Rough figures, taken from calculations and perturbed at random

Calculations on the N_O-N_O complex in corundum (Al2O3) with approximate HSE06 (remark: N_O–N_O(+4) may not be converged; the host may rearrange around N_O–N_O(+3); the host may rearrange around N_O–N_O(+4)) yield a (+4/+3) level measured from the valence band maximum of 0.64 eV.
With approximate HSE06, we obtain for N on O's site next to a vacancy of O in polar orthorhombic HfO2 (remark: a level of N_O–v_O may be missing) a ε(+1/0) − E_V of 4.19 eV.
With approximate HSE06, we obtain for the Sn_C-V_C complex in diamond (C) a transition level above valence band (-1/-2) of 2.81 eV.
Calculations on Sc on Ga's site next to interstitial N in wurtzite GaN with approximate HSE06 yield a transition level for 0/-1 relative to the VBM of 2.69 eV.
Calculations on one Y atom in place of a host Zr atom next to N at a site normally held by O in Hf0.5Zr0.5O2 in hafnia's polar orthorhombic form, with Hf and Zr in alternate (001) planes with approximate HSE06 yield a thermodynamic +3/+2 level above the valence band of 1.33 eV.
With approximate HSE06, we obtain for Ta at a site normally held by W adjacent to one P atom in place of a host Se atom in bulk 2H-WSe2 a transition level above valence band (0/-1) of -0.37 eV.
Calculations on the 1NN complex of a single Ti atom replacing Al with Ga on the Al sublattice in wurtzite AlN in P63mc with approximate HSE06 yield a transition level above valence band (+1/0) of 4.08 eV.